# ML estimates for known or invented materials (not first-principles results)

With ML-HSE06, we obtain for the (101) surface of KIn6As5Te2 (P-4m2) (from the bulk band edges) a valence band maximum below the vacuum level of 4.78 eV.
Calculations on the (001) facet of K6(PO4)2·H2O (C2/c) (from the bulk band edges) with ML-HSE06 yield a valence band maximum below the vacuum level of 5.68 eV.